| Formula | Symmetry | System | Functional | Energy required to interchange two atoms on nearby lattice sites [eV] |
|---|---|---|---|---|
| Sc4Zn3V | R-3m | V–Zn antisite pair, charge: 0 | ML-DFT (r2SCAN) | 0.50 |
| Tb4GeAl | P-1 | Al–Ge antisite pair, charge: 0 | ML-DFT (r2SCAN) | 0.23 |
| Al4V6Ni7Sn8N9 | Fm-3m | Al–Ni antisite pair, charge: 0 | ML-DFT (r2SCAN) | 1.98 |
| Ca4Y2Zn2Ag | Immm | Ag–Zn antisite pair, charge: 0 | ML-DFT (r2SCAN) | -0.06 |
| MoIr | Cmmm | Ir–Mo antisite pair, charge: 0 | ML-DFT (r2SCAN) | 1.45 |
| LaPtSb2 | P4/nmm | Pt–Sb antisite pair, charge: 0 | ML-r2SCAN+rVV10 | 2.10 |
| C18H16BNO4 | Cc | H–O antisite pair, charge: 0 | ML-r2SCAN+rVV10 | 1.66 |
| Sr2Ca13UMo2O22 | P21/c | Sr–U antisite pair, charge: 0 | ML-DFT (r2SCAN) | 2.66 |
| ScPdC2 | Amm2 | Pd–Sc antisite pair, charge: 0 | ML-DFT (r2SCAN) | 3.16 |
| La15Zn3Ni15Pt2 | Cmcm | Ni–La antisite pair, charge: 0 | ML-DFT (r2SCAN) | 2.70 |
| Ta2NS2 | P-3m1 | N and S on each other's sites, charge: 0 | ML-r2SCAN+rVV10 | 2.62 |
| La5P3O3 | Pmm2 | P and O on each other's sites, charge: 0 | ML-DFT (r2SCAN) | 2.58 |
| CaTa4O11 | P6322 | Ca and Ta on each other's sites, charge: 0 | ML-DFT (r2SCAN) | 3.66 |
| DyIrGe | Pnma | Dy–Ir antisite pair, charge: 0 | ML-DFT (r2SCAN) | 3.92 |
| MoIrAl3 | P213 | Mo and Al on each other's sites, charge: 0 | ML-DFT (r2SCAN) | 1.70 |
| CdSnP14 | Pnma | Cd–Sn antisite pair, charge: 0 | ML-DFT (r2SCAN) | 0.50 |
| V6Se | P-1 | Se–V antisite pair, charge: 0 | ML-DFT (r2SCAN) | 1.95 |
| Sr4GaSbO8 | Cmmm | Ga and Sb on each other's sites, charge: 0 | ML-DFT (r2SCAN) | 0.62 |
| YZnSn2 | P4/nmm | Sn–Zn antisite pair, charge: 0 | ML-DFT (r2SCAN) | 0.92 |
| Zn2ZrSn | Fm-3m | Sn–Zn antisite pair, charge: 0 | ML-DFT (r2SCAN) | 0.50 |
| BiNbO2(SeO3)2 | Aem2 | Bi–O antisite pair, charge: 0 | ML-r2SCAN+rVV10 | 5.27 |
| LaCrO4Cl | C2/m | Cl–Cr antisite pair, charge: 0 | ML-r2SCAN+U | 5.82 |
| Sc3AgAu2 | P4/mmm | Ag–Au antisite pair, charge: 0 | ML-DFT (r2SCAN) | -0.04 |
| Mg3Sc9Si4 | P4/mmm | Si–Sc antisite pair, charge: 0 | ML-DFT (r2SCAN) | 2.57 |
| TiNiP | Pnma | Ni–Ti antisite pair, charge: 0 | ML-DFT (r2SCAN) | 2.30 |
| AsSb3F6 | R-3m | As and Sb on each other's sites, charge: 0 | ML-r2SCAN+rVV10 | 0.31 |
| Au7Hg | P-6m2 | Au–Hg antisite pair, charge: 0 | ML-DFT (r2SCAN) | -0.01 |
| ScCu4Al | F-43m | Cu–Al antisite pair, charge: 0 | ML-DFT (r2SCAN) | 0.98 |
| MoRe4C3 | P-6m2 | C–Re antisite pair, charge: 0 | ML-DFT (r2SCAN) | 9.40 |
| BaTi4Cu4P4 | Amm2 | Cu–Ti antisite pair, charge: 0 | ML-DFT (r2SCAN) | 1.96 |
| GePSe | Pnna | P–Ge antisite pair, charge: 0 | ML-r2SCAN+rVV10 | 1.16 |
| SrGaIn4 | Pmma | In–Ga antisite pair, charge: 0 | ML-DFT (r2SCAN) | 0.18 |